ML-r²SCAN predicts that La and Hf on each other's sites in La4Hf3O12 (R-3) (charge: 0) has a formation energy of a close antisite pair of 2.07 eV.

an ML model of a learned potential predicts that amorphous Si52Sr37Ta11 oxide has a specific mass of 3.87 g/cm3.

ML-r²SCAN gives the Sn impurity in HCP Co at T = 400 K a free energy of grain boundary segregation of -0.58 eV.

ML-r²SCAN+rVV10 gives Pm-3m FeCo(110) deposited on C2/m Ga2O3(100) (remark: this method failed a lab check) a work of separation per unit area of 1.29 J m-2.

ML-r²SCAN+rVV10 with HSE06 band edges gives the Pnma Ca2SiO4(100)/P2_1/c SrNb2O6(010) interface a VBM of the film relative to the substrate of 0.44 eV.

ML-r²SCAN gives NaB5N5(PF6) (P4/m) an α_V/3 at 300 K of 16.3 ×10⁻⁶ K⁻¹.

ML-r²SCAN predicts that the silver vanadium fluoride AgV2F12 (P-1, No. 2) has an isotopically pure average lattice thermal conductivity at 300 K (r2SCAN, BTE) of 0.98 W m-1 K-1.

ML-r²SCAN+rVV10 with HSE06 band edges gives the Td-WTe2/single-layer MoSSe (S side down) junction (remark: this method failed a lab check) an n-SBH of 0.33 eV.

ML-r²SCAN predicts that a (11-22) slab of Ga5Al(AcO3)6 (P-3, No. 147) has an ionization potential (IP) of 5.63 eV.

ML-r²SCAN gives Mn/Sc site exchange in Sc-Mn-Rh-Pd compound ScMnRhPd (F-43m, No. 216) (charge: 0) a formation energy of a close antisite pair of 0.39 eV.

ML-r²SCAN gives the Mg-Ag-Al compound Mg3Ag4Al7 (C2/m, No. 12) an electrical resistivity at 300 K of 13.9 micro-ohm cm.

ML-r²SCAN on a learned potential's paths predicts that interstitial boron diffusion in calcium ruthenium boride Ca7Ru6B8 (P6/m, No. 175) (path: the easiest) has an activation energy for migration of 1.30 eV.

ML-r²SCAN+rVV10 predicts that Ba2OsPt3O8F4 (P2_1/m, No. 11) has an estimated bandgap energy of 0.42 eV.

ML-r²SCAN gives a (101) slab of BaRhPdInSn (P4/nmm, No. 129) a work function Φ of 2.63 eV.

ML-r²SCAN+rVV10 with HSE06 band edges predicts that the Pmmn Cu3Sn(001)/Fm-3m GeTe(100) contact (remark: this method failed a lab check) has an n-SBH of 0.41 eV.

ML-r²SCAN gives a (0001) slab of barium strontium copper silicide Ba3Sr2Cu3Si (R-3m, No. 166) a work function Φ of 2.62 eV.

ML-r²SCAN with HSE06 band edges predicts that Er on 4H-SiC(0001) (remark: this method failed a lab check; 4f levels left out) has an n-SBH of 1.20 eV.

ML-PBE0 gives Ca4ZrTi3Ge4O20 (P-1) (remark: without LO-TO splitting) a highest phonon wavenumber at q = 0 (without LO–TO splitting) of 883 cm⁻¹.

ML-r²SCAN predicts that amorphous Co65B22Mo13 (remark: a learned potential made the glass; the modulus is about 15% above a fully relaxed glass's) has an E-modulus of 193 GPa.

ML-r²SCAN+rVV10 predicts that a (110) slab of yttrium telluride YTe (Fm-3m, No. 225) has a work function Φ of 3.04 eV.

ML-r²SCAN predicts that a (001) slab of Rb-Sn-Bi compound RbSnBi (C222_1, No. 20) (from the bulk band edges) has an ionization potential (IP) of 3.36 eV.

ML-r²SCAN gives a (100) slab of strontium zirconium oxide Sr3Zr2O7 (Fmm2, No. 42) an ionization potential (IP) of 4.40 eV.

ML-r²SCAN+U predicts that TiAs2O7 (P-4, No. 81) has an effective mass of holes of 5.5 m_0.

ML-r²SCAN gives the (210) surface of IrV2O7 (Pa-3) a surface energy σ of 0.83 J m-2.